# Estimates from a network trained on simulations for possibly hypothetical materials (not calculations)

With ML-r²SCAN, we obtain for tetragonal NiAgP$_2$ (space group P4/m, #83) a bulk modulus of 110 GPa.
Calculations on the cubic CdTe(110)/rhombohedral LaAlO$_3$(01-12) interface, coincidence cell 3 with ML-r2SCAN+rVV10 with HSE06 band edges yield a valence offset (film less substrate) of 1.62 eV.
Calculations on tetragonal CrSnTeS$_4$ (space group P-4m2, #115) with ML-r²SCAN yield a bulk modulus of 30.6 GPa.
Calculations on a film of α-Pt$_2$Si(101) on half-Heusler LiZnN(110) with ML-r2SCAN+rVV10 with HSE06 band edges (remark: this method failed a lab check) yield an electron barrier of 0.89 eV.